Formula  Space group  Case  Method  Result
Ge2As2S7  P63  at 300 K  ML-r²SCAN  k_L (no isotope scattering) 1.08 W/(m·K)
rhombohedral Li4Ca9Te6RuPb3  R-3, No. 148  at 300 K  ML-r²SCAN  k_L (no isotope scattering) 1.39 W/(m·K)
monoclinic BaSO4  P21/c, No. 14  at 300 K  ML-r²SCAN  k_L (no isotope scattering) 1.25 W/(m·K)
rhombohedral HgLuO2  R-3m, No. 166  at 300 K  ML-r2SCAN+U  k_L (no isotope scattering) 9.9 W/(m·K)
monoclinic LaLu3Se6  P21/m, No. 11  -  ML-r²SCAN  isotopically pure average lattice thermal conductivity at 300 K (r2SCAN, BTE) 2.30 W/(m·K)
monoclinic C8H10O3  P21, No. 4  temperature: 300  ML-r²SCAN  isotopically pure average lattice thermal conductivity at 300 K (r2SCAN, BTE) 1.49 W/(m·K)
rhombohedral Bi2S3  R-3m, No. 166  -  ML-r2SCAN+rVV10  isotopically pure average lattice thermal conductivity at 300 K (r2SCAN, BTE) 2.68 W/(m·K)
monoclinic BaIn2P2  P2/m, No. 10  at 300 K  ML-r²SCAN  k_L (no isotope scattering) 3.9 W/(m·K)